A machine-learned model estimated all of the following values to approximate the stated functional; they are not calculations or measurements. Some random noise has been added.

In this work, the work of separation (relaxed separated slabs minus the joined interface, per unit area, with the impurity on its preferred side) for Pd(001) on RuO2(101) (rutile structure) with 6.2e14 atoms/cm² of Al where the two meet (remark: this method has passed no lab check, and failed one on pairs that react) at the ML-estimated r2SCAN+rVV10 level is about 2.8 J/m².
We consider N on a host lattice site where Y3Si5 meets SiGe(001) (remark: an idealized interface), for which the ML-estimated r2SCAN segregation energy (dopant energy at the best interface site minus that inside the semiconductor) is about -2.96 eV.
Going by ML-estimated r2SCAN+rVV10, the relaxed adhesion energy (work per area to split the interface, minimized over which surface keeps the impurity) for the Sn(100)/LiNbO3(11-20) (lithium niobate structure) boundary decorated with 12.2 atoms of H per square nanometre (remark: this method failed a lab check: a work of adhesion's change between two substrates) should be 0.3 J/m².
In this work, the neutral-state binding energy for a defect pair in bulk hexagonal BN with substitutional In on the B site next to Si on the N sublattice at the ML-estimated HSE06 level is 3.0 eV.
We report the ML-estimated HSE06 binding energy for interstitial H directly beside a single Sr atom replacing Al in AlAs (remark: all defects neutral) as 3.31 eV.
Note on a pair of adjacent defects in SiGe, ordered as zinc blende (the real alloy is random) comprising one Nb atom in place of a host Si atom and N on the Ge sublattice (remark: all defects neutral): binding energy with ML-estimated HSE06 is 2.66 eV.
